{"compound": "Ca5P4", "space_group": "No. 10", "method": "ML-GW (G₀W₀@r²SCAN)", "predicted least direct gap with spin-orbit coupling [eV]": 2.03}
{"compound": "PbCa3S4", "space_group": "No. 221", "method": "ML-r²SCAN+rVV10", "predicted least direct gap with spin-orbit coupling [eV]": 0.75}
{"compound": "MgCaKBr5", "space_group": "No. 15", "method": "ML-HSE06", "predicted least direct gap with spin-orbit coupling [eV]": 5.41}
{"compound": "CsIBr3", "space_group": "No. 113", "method": "ML-HSE06", "predicted least direct gap with spin-orbit coupling [eV]": 2.35}
{"compound": "SnPbLi2O4", "space_group": "No. 10", "method": "ML-r2SCAN", "predicted least direct gap with spin-orbit coupling [eV]": 2.65}
{"compound": "Mo2Ta2Se11", "space_group": "No. 166", "method": "ML-GW (G₀W₀@r²SCAN)", "predicted least direct gap with spin-orbit coupling [eV]": 0.93}
{"compound": "NbRhCa2O6", "space_group": "No. 14", "method": "ML-r2SCAN", "predicted least direct gap with spin-orbit coupling [eV]": 1.36}
{"compound": "HgCs2Te2", "space_group": "No. 12", "method": "ML-r²SCAN+rVV10", "predicted least direct gap with spin-orbit coupling [eV]": 1.85}
{"compound": "SnMgAg2Se4", "space_group": "No. 121", "method": "ML-HSE06", "predicted least direct gap with spin-orbit coupling [eV]": 0.97}
{"compound": "CaPb2Br6", "space_group": "P-31m", "method": "ML-HSE06", "predicted least direct gap with spin-orbit coupling [eV]": 3.22}
{"compound": "Be2PbCs2F8", "space_group": "No. 166", "method": "ML-HSE06", "predicted least direct gap with spin-orbit coupling [eV]": 6.33}
{"compound": "double perovskite TaScCa2O6", "method": "ML-HSE06", "predicted least direct gap with spin-orbit coupling [eV]": 5.47}
{"compound": "YTaO4", "space_group": "C2/c", "method": "ML-r²SCAN+rVV10", "predicted least direct gap with spin-orbit coupling [eV]": 4.79}
{"compound": "TaScN2", "space_group": "No. 194", "method": "ML-HSE06", "predicted least direct gap with spin-orbit coupling [eV]": 0.64}
{"compound": "CsFr2I3Cl6", "space_group": "No. 2", "method": "ML-HSE06", "predicted least direct gap with spin-orbit coupling [eV]": 2.97}
{"compound": "LaAlWO6", "space_group": "P-31c", "method": "ML-GW (G₀W₀@r²SCAN)", "predicted least direct gap with spin-orbit coupling [eV]": 5.12}
{"compound": "CrTlLaCsS4", "space_group": "No. 2", "method": "ML-HSE06", "predicted least direct gap with spin-orbit coupling [eV]": 2.24}
{"compound": "AgSbSe2", "space_group": "No. 62", "method": "ML-GW (G₀W₀@r²SCAN)", "predicted least direct gap with spin-orbit coupling [eV]": 1.39}
{"compound": "NbFrOCl4", "space_group": "No. 5", "method": "ML-HSE06", "predicted least direct gap with spin-orbit coupling [eV]": 3.70}
{"compound": "UK2Br8", "space_group": "No. 12", "method": "ML-r²SCAN+rVV10", "predicted least direct gap with spin-orbit coupling [eV]": 1.04}
{"compound": "OsSi2P4", "space_group": "No. 1", "method": "ML-r2SCAN", "predicted least direct gap with spin-orbit coupling [eV]": 1.35}
{"compound": "TiIn2Rb2Te6", "space_group": "No. 12", "method": "ML-r²SCAN+rVV10", "predicted least direct gap with spin-orbit coupling [eV]": 0.49}
{"compound": "CuHgO2", "space_group": "No. 33", "method": "ML-HSE06", "predicted least direct gap with spin-orbit coupling [eV]": 2.51}
{"compound": "Na2HfV2O8", "space_group": "No. 147", "method": "ML-r2SCAN", "predicted least direct gap with spin-orbit coupling [eV]": 3.93}